A machine-learned model estimated all of the following values to approximate the stated functional; they are not calculations or measurements. Some random noise has been added.

For a system consisting of the F-on-C substitution and an interstitial vanadium atom side by side in SiC (P63mc), the ML-predicted HSE06 defect binding energy (pair and separate parts all uncharged, positive means bound) is 3.35 eV.
With the ML-predicted HSE06 functional, the pairwise binding energy for wurtzite AlN with the O_N substitutional defect sitting right next to Ag substituting for Al (remark: all defects neutral) works out to about 4.8 eV.
Q: What is the ML-predicted HSE06 pairing energy (isolated neutral defects minus neutral pair, positive if bound) for the nearest-neighbour configuration of a single Li atom replacing Ti and the S_i defect in TiO2 (P42/mnm)? A: 4.3 eV.
Going by ML-predicted HSE06, the association energy (energy released on pairing, with all species neutral) for Ag at an interstitial site directly beside a single As atom replacing O in cuprite Cu2O should be about 2.26 eV.
At the ML-predicted HSE06 level, the complex binding energy (sum of the two neutral formation energies minus that of the neutral pair) for Cu2O (Pn-3m) containing a vacant O site and interstitial Zr as nearest neighbours is about 0.8 eV.
If ML-predicted HSE06 is used for substitutional Te on the Se site adjacent to an extra S atom between lattice sites in zinc-blende ZnSe, the resulting neutral binding energy (referenced to the two isolated neutral defects, positive if pairing is favoured) is 0.49 eV.
For the pair binding energy of rutile TiO2 with a single Zr interstitial sitting right next to Ag on the Ti sublattice (remark: all defects neutral), ML-predicted HSE06 yields 5.65 eV.
According to ML-predicted HSE06, the pair dissociation energy (energy needed to split the neutral pair into isolated neutral defects) for Li at an interstitial site and a single H interstitial on neighbouring sites in α-quartz SiO2 equals 1.0 eV.
Next is the first-neighbour pair formed by the Cl_i defect and substitutional Ag on the Zn site in ZnO (P63mc), where ML-predicted HSE06 puts the neutral-pair binding energy (positive when the pair is more stable than its separate neutral parts) at about 1.2 eV.
We report the ML-predicted HSE06 pair binding strength (energy by which the neutral pair lies below its separate neutral constituents) for the B_Ga substitutional defect immediately neighbouring Al occupying one Ga site in GaN (P63mc) as 0.9 eV.
Modelling a complex of one Ti atom in an interstitial position and Zr at a site normally held by Ti at nearest-neighbour separation in rutile TiO2 with ML-predicted HSE06, one finds that the binding energy (separated minus paired, all defects neutral) is 0.60 eV.
